Machine-learning estimates, not calculations

[surrogate r2SCAN+rVV10] TiGa3(001) [I4/mmm]/Cu2HgGeS4(001) [I-42m] junction (remark: this method failed a lab check: work of separation): ideal work of separation (W_sep) = 1.91 J m-2
[surrogate r2SCAN+rVV10] Pt(100) [Fm-3m]/InGaP2(100) [P-4m2] [zincblende (110)] junction (remark: this method failed a lab check: work of separation): ideal work of separation (W_sep) = 3.5 J m-2
[surrogate r2SCAN+rVV10] Ni(111) on a Ni2Si(100) (Co2Si structure) substrate (remark: this method has passed no lab check, and failed one on pairs that react): separation work = 3.96 J m-2
[surrogate r2SCAN+rVV10] NbPd3(112) [I4/mmm]/MgCu2(111) [Fd-3m] junction: ideal work of separation (W_sep) = 3.61 J m-2
[surrogate r2SCAN+rVV10] Sr3BiN(110) [Pm-3m]/Lu2WO6(001) [P2/c] junction: ideal work of separation (W_sep) = 1.68 J m-2
[surrogate r2SCAN+rVV10] Ni2Ge(001) [Pnma]/NaRhO2(10-14) [R-3m] junction (remark: this method failed a lab check: work of separation): ideal work of separation (W_sep) = 2.07 J m-2
[surrogate r2SCAN+rVV10] Cu2CdSiS4(010) [Pmn21]/Ag2ZnSiS4(010) [Pc] junction: ideal work of separation (W_sep) = 0.76 J m-2
[surrogate r2SCAN+rVV10] Pb(110) [Fm-3m]/TaS3(10-2) [P21/m] junction: ideal work of separation (W_sep) = 0.45 J m-2
[surrogate r2SCAN+rVV10] SrSn(010) [Cmcm]/Ni3Sn4(20-1) [C2/m] junction: ideal work of separation (W_sep) = 1.2 J m-2
[surrogate r2SCAN+rVV10] Bi2TeO6(010) [Cmce]/TmOI(001) [P4/nmm] junction: ideal work of separation (W_sep) = 0.36 J m-2
[surrogate r2SCAN+rVV10] Pnma Co2Si(101) on Fm-3m Co(110): ideal work of separation (W_sep) = 4.5 J m-2
[surrogate r2SCAN+rVV10] Cc Cu2SnS3(010) on P-4m2 AlGaAs2(100) [zincblende (110)]: ideal work of separation (W_sep) = 1.76 J m-2
[surrogate r2SCAN+rVV10] LaSn3(110) [Pm-3m]/Nd2O2S(0001) [P-3m1] junction (remark: this method failed a lab check: work of separation): ideal work of separation (W_sep) = 0.78 J m-2
[surrogate r2SCAN+rVV10] MgAl2C2(10-11) [P-3m1]/Pr2O3(0001) [P-3m1] junction: ideal work of separation (W_sep) = 1.36 J m-2
[surrogate r2SCAN+rVV10] Mg2Sn(111) [Fm-3m]/PbI2(0001) [P63mc] junction: ideal work of separation (W_sep) = 0.34 J m-2
[surrogate r2SCAN+rVV10] Fd-3m LaRu2(100) on P4/nmm Ta2Se(001): ideal work of separation (W_sep) = 1.44 J m-2
[surrogate r2SCAN+rVV10] Pt(111) [Fm-3m]/CsPbF3(110) [Pm-3m] junction (remark: this method failed a lab check: work of separation): ideal work of separation (W_sep) = 0.76 J m-2
[surrogate r2SCAN+rVV10] Ca2ZnN2(001) [I4/mmm]/Ga2AsP(001) [P-4m2] [zincblende (100)] junction: ideal work of separation (W_sep) = 1.16 J m-2
[surrogate r2SCAN+rVV10] Ta(110) on a W2B(101) (CuAl2 structure) substrate (remark: this method has passed no lab check, and failed one on pairs that react): separation work = 5.8 J m-2
[surrogate r2SCAN+rVV10] SrAl4O7(110) [C2/c]/ZrSiO4(110) [I41/amd] junction: ideal work of separation (W_sep) = 1.83 J m-2
[surrogate r2SCAN+rVV10] Pm-3m CsAu(110) on Fd-3m MgSc2S4(110): ideal work of separation (W_sep) = 0.85 J m-2
[surrogate r2SCAN+rVV10] Pnma HfSi(110) on P-62m Pt2Ge(10-10): ideal work of separation (W_sep) = 3.59 J m-2
[surrogate r2SCAN+rVV10] LaS(100) [Fm-3m]/SrMg(100) [Pm-3m] junction: ideal work of separation (W_sep) = 1.17 J m-2
[surrogate r2SCAN+rVV10] Sb(0001) on a RhSi(110) (FeSi structure) substrate (remark: this method has passed no lab check, and failed one on pairs that react): separation work = 0.93 J m-2
[surrogate r2SCAN+rVV10] Sn(100) on LaInO3(010) (orthorhombic perovskite structure) (remark: this method failed a lab check: a work of adhesion's change between two substrates): separation work = 1.66 J m-2
[surrogate r2SCAN+rVV10] C2/c CaGa4O7(100) on Immm Na2PtO2(011): ideal work of separation (W_sep) = 1.28 J m-2
[surrogate r2SCAN+rVV10] MgAu(110) [Pm-3m]/TaP(103) [I41md] junction: ideal work of separation (W_sep) = 1.65 J m-2
[surrogate r2SCAN+rVV10] Li2S(110) [Fm-3m]/LaOBr(001) [P4/nmm] junction: ideal work of separation (W_sep) = 0.2 J m-2
[surrogate r2SCAN+rVV10] SiC(111)B [F-43m]/ZrO2(111) [Fm-3m] junction: ideal work of separation (W_sep) = 2.42 J m-2
[surrogate r2SCAN+rVV10] TaRu(111) [P4/mmm]/InGaSb2(100) [P-4m2] [zincblende (110)] junction (remark: this method failed a lab check: work of separation): ideal work of separation (W_sep) = 3.06 J m-2
[surrogate r2SCAN+rVV10] Co2Al9(101) [P21/c]/FeAl6(001) [Cmcm] junction: ideal work of separation (W_sep) = 2.92 J m-2
[surrogate r2SCAN+rVV10] Pm-3m NbO(110) on R-3m KHoS2(10-14) (remark: this method failed a lab check: work of separation): ideal work of separation (W_sep) = 1.33 J m-2